| compound | space group | system | theory | remark | result |
|---|---|---|---|---|---|
| amorphous B0.8Y0.12P0.08O1.58 | - | - | ML-r2SCAN | a learned potential made the glass | static dielectric constant 5.27 |
| SiSeS | Cmmm, #65 | Si-site Zn | ML-r²SCAN+rVV10 with HSE06 band edges | further charges may be stable | (−1/0) acceptor level above the valence band 1.14 eV |
| LiAlB2O5 | Ima2, #46 | - | ML-r2SCAN | - | ε_∞ 2.57 |
| PdSi3C4 (120) | Pmc21, #26 | - | ML-r2SCAN | - | ionisation energy 5.15 eV |
| VNi2 deposited on Si(001), with Be segregation | - | - | ML-r²SCAN with HSE06 band edges | this method failed a lab check | Schottky barrier height for electrons 0.59 eV |
| Sr10(PO4)6Se (01-11) | P-3, #147 | from the bulk band edges | ML-HSE06 | - | ionisation energy 4.96 eV |
| Ce(TeO3)2 | P21/c, #14 | - | ML-r2SCAN | without LO-TO splitting | ω_max(Γ) 755 cm^-1 |
| In0.375Al0.625As0.1875P0.8125/In0.75Al0.25As0.25P0.75 interface grown on GaAs(001) | - | - | ML-HSE06 with spin–orbit coupling | this method failed a lab check | valence band offset of the first layer with respect to the second layer -0.35 eV |
| YHo3S6 | P21/m, #11 | Ho_Y + Y_Ho antisite pair, charge: 0 | ML-r2SCAN | - | formation energy of a close antisite pair 0.20 eV |
| Hf2ZrTa3N9 (010) | Cm, #8 | - | ML-RPBE | - | ΔE_H (RPBE) -0.71 eV |
| HfB2 deposited on O-terminated diamond(111) | - | - | ML-r2SCAN | - | interface energy -5.25 J m-2 |
| CsPdAlF6 | Cm | at 300 K | ML-r2SCAN | - | monoisotopic lattice thermal conductivity 1.07 W/(m·K) |
| K3Mg2MnCl9 | P-3m1, #164 | - | ML-r²SCAN+U+rVV10 | - | average electron effective mass 1.52 m₀ |
| potassium indium tungstate | P-1, #2 | - | ML-r2SCAN | - | E_form -2.25 eV atom⁻¹ |
| indium | Fm-3m, #225 | Ti at infinite dilution | ML-r2SCAN | - | impurity solution energy relative to its pure element 0.28 eV |
| RhGa deposited on β-Ga2O3(100) | - | - | ML-r²SCAN with HSE06 band edges | this method failed a lab check | Schottky barrier height for electrons 0.52 eV |
| amorphous Al72Si28 oxynitride with 30% N | - | - | ML-r²SCAN+rVV10 | a learned potential made the glass | density 3.02 g/cc |
| amorphous Si45Ta38Sc11Y6 oxynitride with 17% N | - | - | ML-r2SCAN | a learned potential made the glass | estimated band gap including tail states 3.05 eV |
| NaCoPaO4 (103) | Imma, #74 | from the bulk band edges | ML-HSE06 | - | ionisation energy 5.71 eV |
| Y2Pt4Cu3 (041) | Cmce, #64 | - | ML-r2SCAN | - | surface energy per unit area 1.59 J m-2 |
| CsGeTe2 (011) | P21/c, #14 | - | ML-r²SCAN+rVV10 | - | ionisation energy 3.85 eV |
| Li3SnZrNb3W4O24 | P2, #3 | - | ML-r2SCAN | - | ε_∞ 5.15 |
| CaZn2P6 (210) | Pna21, #33 | - | ML-r2SCAN | - | r2SCAN-calculated adsorption energy E_ads for NH3 -1.23 eV |
| amorphous Si33B31Mg28La8 oxide | - | - | ML-r²SCAN+rVV10 | a learned potential made the glass | density 2.90 g/cc |